Provenance: each value below was estimated by a machine-learned model emulating the named method, and none was calculated or measured. Some random noise has been added.

Result for the Zn interstitial where PtGa2 meets Si(111) (remark: an idealized interface), surrogate r2SCAN level, bulk-to-interface transfer energy (dopant energy at the best interface site minus that in the semiconductor): -1.70 eV.
For the Co/Si(001) interface with the S_Si substitutional defect (remark: an idealized interface), surrogate r2SCAN gives the segregation energy (energy change on moving the dopant from inside the semiconductor to its most stable interface site) as about -2.44 eV.
Note that the surrogate r2SCAN segregation energy per dopant atom for B on a host lattice site at the interface between amorphous HfSiO4 and Si(001) (remark: an idealized interface; a learned potential made the glass) is -0.33 eV.
For interstitial Ti at the interface between Ta3Au (relaxed from COD 1510309) and Si(110) (remark: an idealized interface), surrogate r2SCAN gives the bulk-to-interface transfer energy (dopant energy at the best interface site minus that in the semiconductor) as -3.23 eV.
We report the surrogate r2SCAN segregation energy (minimum dopant energy over interface sites minus its energy within the semiconductor) for the Ni3Sb (relaxed from COD 1537947)/Si(001) heterointerface hosting Bi substituting for Si (remark: an idealized interface) as about -0.88 eV.
Density functional theory with surrogate r2SCAN puts the segregation energy (minimum dopant energy over interface sites minus its energy within the semiconductor) for the Mo3Ge/Ge(111) heterointerface hosting the P_Ge substitutional defect (remark: an idealized interface) at about -2.2 eV.
Going by surrogate r2SCAN, the best-site segregation energy for the S_Si substitutional defect where PtSn2 meets Si(001) (remark: an idealized interface) should be about -2.12 eV.
Applied to IrSn on Ge(001) with one Mn atom in an interstitial position at the interface (remark: an idealized interface), surrogate r2SCAN gives the interface segregation energy as -2.65 eV.
Question: For a single Mg atom replacing Si at the interface of SiGe(110) with an overlayer of Yb (remark: an idealized interface), what is the energy of segregation (dopant at the optimal interface site minus dopant in the semiconductor) in surrogate r2SCAN? Answer: -2.6 eV.
At the surrogate r2SCAN level, the solute segregation energy (energy with the dopant at its preferred interface site less that with it in the semiconductor) for substitutional Be where HfGe2 meets Si(110) (remark: an idealized interface) is about -1.70 eV.
Within the surrogate r2SCAN approximation, the segregation energy for the N_i defect at the interface of Ni3Ge (Cu3Au type) on Si(111) (remark: an idealized interface) takes the value -2.8 eV.
For the Li interstitial at the interface that SiGe(110) forms with YSi (CrB type) (remark: an idealized interface), surrogate r2SCAN gives the interface segregation energy (referenced to the dopant inside the semiconductor, negative if the best interface site attracts it) as 0.4 eV.
Surrogate r2SCAN predicts the segregation energy for one C atom in an interstitial position at the boundary between Si(001) and a film of CaGe (remark: an idealized interface) to be -1.55 eV.
